Estimated by a model fitted to DFT

orthorhombic dicobalt silicide (100)/monoclinic strontium germanate (11-1) interface | ML-predicted r2SCAN+rVV10 (remark: this method failed a lab check: work of separation) | work of separation W_sep 1.26 J m⁻²
trigonal silicon ditelluride (0001)/γ-AgI(100) interface | ML-predicted r2SCAN+rVV10 (remark: this method failed a lab check: work of separation) | work of separation W_sep 0.3 J m⁻²
orthorhombic barium bromide (100)/orthorhombic distrontium silicide (100) interface | ML-predicted r2SCAN+rVV10 | work of separation W_sep 0.49 J m⁻²
AgMg(110) on a PdCoO2(01−12) (delafossite type) substrate | ML-predicted r2SCAN+rVV10 (remark: this method has passed no lab check, and failed one on pairs that react) | work of separation W_sep 2.05 J m⁻²
orthorhombic Zr3AlN(021)/rock-salt holmium nitride (100) interface | ML-predicted r2SCAN+rVV10 (remark: this method failed a lab check: work of separation) | work of separation W_sep 2.52 J m⁻²
MAX-phase V2GaC(10-10)/cubic titanium nitride (100) interface | ML-predicted r2SCAN+rVV10 | work of separation W_sep 1.06 J m⁻²
tetragonal krypton difluoride (112)/hexagonal lanthanum fluoride selenide (10-12) interface | ML-predicted r2SCAN+rVV10 | work of separation W_sep 1.89 J m⁻²
V(110) on ZrSi2(001) (C49 structure) | ML-predicted r2SCAN+rVV10 (remark: this method has passed no lab check, and failed one on pairs that react) | work of separation W_sep 3.86 J m⁻²
P-3m1 Er2O2Se(01-11) on P-3m1 Tm2O2S(01-11) | ML-predicted r2SCAN+rVV10 | work of separation W_sep 1.62 J m⁻²
rock-salt indium monotelluride (100)/Cu3Au-type PaIr3(110) interface | ML-predicted r2SCAN+rVV10 | work of separation W_sep 2.56 J m⁻²
tetragonal NiSi3P4(100)/orthorhombic GeAsSe(001) interface | ML-predicted r2SCAN+rVV10 | work of separation W_sep 0.23 J m⁻²
half-Heusler YNiSb(110)/tetragonal copper gallium diselenide (110) interface | ML-predicted r2SCAN+rVV10 | work of separation W_sep 1.41 J m⁻²
orthorhombic Ru5Si3(010)/hexagonal thulium(0001) interface | ML-predicted r2SCAN+rVV10 | work of separation W_sep 4.25 J m⁻²
cubic scandium dodecaboride (110)/β-PbF2(110) interface | ML-predicted r2SCAN+rVV10 (remark: this method failed a lab check: work of separation) | work of separation W_sep 1.43 J m⁻²
cubic barium stannate (100)/cubic cobalt chromite (100) interface | ML-predicted r2SCAN+rVV10 | work of separation W_sep 2.08 J m⁻²
cubic YIr2(111)/hexagonal ruthenium(0001) interface | ML-predicted r2SCAN+rVV10 | work of separation W_sep 3.96 J m⁻²